# Approximate values from a learned model (not simulated directly)

Crystal & Method & Work of separation without relaxation [J/m²] \\
\hline
ML GeS in contact with HfTe₂ & ML-r2SCAN+rVV10 & 0.3 \\
ML ZrNCl in contact with Co(101̄0) & ML-r2SCAN+rVV10 & 0.4 \\
monolayer GaSe on Fe(100) & ML-r2SCAN+rVV10 & 1.8 \\
ML PbI₂ in contact with Rh(111) & ML-r2SCAN+rVV10 & 0.7 \\
ML WSSe (S side down) in contact with Os(0001) & ML-r2SCAN+rVV10 & 1.4 \\
monolayer InSe on HfN(100) & ML-r2SCAN+rVV10 & 2.2 \\
ML ZrNCl in contact with ZrC(100) & ML-r2SCAN+rVV10 & 0.5 \\
ML MoSe₂ in contact with ZrSiS & ML-r2SCAN+rVV10 & 0.3 \\
ML PtS₂ in contact with CuZn(110) & ML-r2SCAN+rVV10 & 1.0 \\
monolayer HfSe2 on Au(110) & ML-r2SCAN+rVV10 & 0.7 \\
ML BiOCl in contact with Ti(101̄1) & ML-r2SCAN+rVV10 & 5.3 \\
ML GeS in contact with Co(101̄0) & ML-r2SCAN+rVV10 & 2.9 \\
ML BiOI in contact with Rh(100) & ML-r2SCAN+rVV10 & 1.0 \\
ML HfSe₂ in contact with Ni(111) & ML-r2SCAN+rVV10 & 1.1 \\
ML α-In₂Se₃ (tetrahedral In down) in contact with 1T-TaSe₂ & ML-r2SCAN+rVV10 & 0.2 \\
ML WSe₂ in contact with Ti₃C₂Cl₂ & ML-r2SCAN+rVV10 & 0.3 \\
ML ZrS₃ in contact with Zn(0001) & ML-r2SCAN+rVV10 & 0.4 \\
ML MoSSe (Se side down) in contact with HfSiS & ML-r2SCAN+rVV10 & 0.3 \\
ML GeSe in contact with Pd(100) & ML-r2SCAN+rVV10 & 2.9 \\
ML ZrS₂ in contact with NbC(100) & ML-r2SCAN+rVV10 & 1.1 \\
ML MoSi₂N₄ in contact with Al(111) & ML-r2SCAN+rVV10 & 0.3 \\
monolayer SnO on Sn(100) & ML-r2SCAN+rVV10 & 0.4 \\
ML PbI₂ in contact with Nb(110) & ML-r2SCAN+rVV10 & 2.3 \\
monolayer MoTe2 on Zr(0001) & ML-r2SCAN+rVV10 & 1.7 \\